These calculated values have been blurred a little, so none is exact.

What does approximate PBE0 give for the charge-state transition level (0/+) referenced to the VBM of Sc on Hf's site next to Ti on Hf's site in HfO2 (Pca21) (remark: the host may rearrange around Sc_Hf–Ti_Hf(+1))? about 0.96 eV.
Estimated charge-state transition level (-/+) referenced to the VBM for N on O's site next to N on O's site in InGaZnO4 (P2/m, an ordered alloy) (approximate PBE0): about 2.71 eV.
For the charge-state transition level (2-/-) referenced to the VBM of S on the N site next to a missing Al atom in AlN (remark: S_N–v_Al can rearrange into a lower defect), approximate HSE06 yields about 2.2 eV.
For a B antisite on the N site next to a N antisite on the B site in h-BN, the approximate HSE06 charge-state transition level (0/+) referenced to the VBM is about -0.04 eV.
Our approximate r²SCAN estimate of the charge-state transition level (-/+) referenced to the VBM for F on the O site next to La on the Al site in corundum (Al2O3) is about 6.31 eV.
Question: For Ca on the Zr site next to La on the Zr site in monoclinic ZrO2 (#14) (remark: the host may rearrange around Ca_Zr–La_Zr(-1)), what is the charge-state transition level (3-/-) referenced to the VBM in approximate PBE0? Answer: 2.20 eV.
Approximate HSE06 | Ge on the Ga site next to Ge on the Ga site in beta-Ga2O3 (#12) (remark: at or just beyond a band edge in HSE06) | charge-state transition level (0/2+) referenced to the VBM | about 3.90 eV
